Q: What does ML-r²SCAN give for Ru2La3CaC6 [P-3, trigonal]?
A: The lowest plasma frequency is 1.57 eV.

Q: What does ML-r²SCAN give for SrScSi2In4 [Amm2, orthorhombic]?
A: The bulk over shear modulus is 2.20.

Q: What does ML-r²SCAN give for Y2Pd5Pt5 [Pmmm]?
A: The reflectance (450 nm) is 59.6 %.

Task: estimate the ML-r2SCAN + SOC result for Al2TeSe2 [C2/m, monoclinic].
Answer: conduction spin splitting coefficient α 0.0000 eV Å

Q: What does ML-r2SCAN+rVV10 give for RbDyS2(11-20) on PbF2(111)?
A: The shortest distance across is 2.16 Å.

Task: estimate the ML-r2SCAN+U result for CrTeS2 [P2/c, monoclinic].
Answer: elastic constant (C13) 22 GPa

Task: estimate the ML-r²SCAN result for Cu6Ga16Sc9Y3Si2 [P-4m2, tetragonal] (remark: probably metallic, and in good metals electrons carry most of the heat).
Answer: minimum lattice thermal conductivity 0.99 W/(m K)

Task: estimate the ML-r²SCAN result for NbTeS4 [Cmc21, orthorhombic].
Answer: colour CIELAB (L*) 65.1